SrY2RhO6 (space group P21/c), (010) slab by ML-r2SCAN -> ionization energy 4.04 eV
LiPd2Ti3 (space group Pmmm) by ML-r2SCAN -> formation energy per atom -0.36 eV/atom
cubic BaMoO3 (100) deposited on hexagonal Hf (0001), fit 2 by ML-r2SCAN+rVV10 (remark: this method failed a lab check) -> work of separation per unit area 3.51 J m-2
Ba3YP3 (space group C2/c) by ML-HSE06 -> estimated bandgap energy 1.42 eV
Sr3BeO3(O2) (space group Pma2) by ML-PBEsol -> incompressibility 79 GPa
WB2/CdZnTe2 (110) Schottky junction by ML-r2SCAN -> interface energy 1.83 J m-2
BaLa2ZnO5 (space group I4/mcm), temperature: 300 K by ML-r2SCAN -> lattice thermal conductivity κ_l in the absence of isotopic disorder 2.48 W/m·K
Pd5Cu3 (space group Cmmm), (221) slab by ML-RPBE -> E_ads(O) from RPBE 1.20 eV
CoAl3 (space group Pnma) by ML-r2SCAN, quasi-harmonic to first order -> direction-averaged linear expansion coefficient α_L(300 K) computed with the r2SCAN functional 10.3 ppm/°C
CdTe (space group P63mc) by ML-r2SCAN+rVV10 -> lattice contribution to the thermal conductivity at room temperature (directional average, single isotope per element, r2SCAN + BTE) 4.0 W/m·K
Sr4IrBi8 (space group Pmm2) by ML-r2SCAN+rVV10 -> estimated bandgap energy 0.00 eV
N50Hf27Ir13Al10 glass by ML-r2SCAN (remark: a learned potential made the glass; the modulus is about 15% above a fully relaxed glass's) -> modulus of elasticity in tension 173 GPa
In0.75Al0.25As/In0.3125Al0.6875As0.5Sb0.5 on GaSb(110) by ML-HSE06+SOC (remark: this method failed a lab check) -> valence band offset ΔE_v (positive if lower in the second layer) -0.17 eV
Si–Si0.625Ge0.25Sn0.125 heterointerface, coherently strained to (001)-oriented Ge by ML-HSE06+SOC (remark: this method failed a lab check) -> valence band offset ΔE_v (positive if lower in the second layer) -0.22 eV
Zr2Si on β-Ga2O3(001) by ML-r2SCAN -> interface energy -2.62 J m-2
monoclinic Gd3BiO3 (20-1) deposited on tetragonal K2HgO2 (110) by ML-r2SCAN+rVV10 (remark: this method failed a lab check) -> work of separation per unit area 1.15 J m-2
ThO2 (space group Pca21), Nb on Th's site by ML-r2SCAN (remark: further charges may be stable) -> ε(0/−) − E_v 4.37 eV
ScPtSb (space group F-43m), Si on Sb's site, in the growth that favours it most by ML-r2SCAN with HSE06 band edges (remark: further charges may be stable) -> energy of defect formation with the Fermi level at the gap centre -0.04 eV
GeO2–B2O3 glass (85.1 mol% GeO2, 14.9 mol% B2O3) by ML-r2SCAN with HSE06's shift (remark: a learned potential made the glass; this method failed a lab check) -> estimated Tauc band gap 5.36 eV
Ni5Ga4Al (space group P4/mmm), neutral Ni vacancy, Ni-rich by ML-r2SCAN -> formation energy 0.34 eV
Cu2O(SeO4) (space group C2/m) by ML-HSE06 -> electronic part of the relative permittivity (ε_el) 3.49
Li4Ta3NbO12 (space group R3) by ML-r2SCAN -> average linear thermal expansivity at room temperature 11.5 ppm/°C
IrSO4 (space group C2) by ML-HSE06 -> electronic part of the relative permittivity (ε_el) 4.29
Y6TeO12 (space group R-3) by ML-r2SCAN -> lattice contribution to the thermal conductivity at room temperature (directional average, single isotope per element, r2SCAN + BTE) 6.6 W/m·K
C4H5N32Si59 glass (mass density 2.353 g cm⁻³) by ML-r2SCAN (remark: a learned potential made the glass) -> dielectric constant κ (static) 11.7
Fe4Ir5Pt8Rh15 (space group I4/mmm) by ML-r2SCAN -> shear modulus G 135 GPa
Cs2RbHg3F12 (space group C2) by ML-r2SCAN -> formation energy per atom -1.94 eV/atom
Sc2(SeO3)3 (space group R3m), Li in an interstitial position by an ML model of the study of a defect (r2SCAN, against HSE06's band edges) (remark: further charges may be stable) -> energy of formation of the defect with the Fermi energy at the gap centre, in the growth limit that favours it 1.04 eV
Li2GeF6 (space group P42/mnm) by ML-r2SCAN0 -> formation energy per atom -3.06 eV/atom
NiRbO3 (space group P21/c) by ML-HSE06 -> formation energy per atom -0.83 eV/atom
Si3Sn3W8N16 (space group P21212) by ML-r2SCAN -> estimated bandgap energy 0.18 eV
glassy W42Mo37Ca15Si6 by ML-r2SCAN (remark: a learned potential made the glass) -> per-atom formation energy 0.40 eV/atom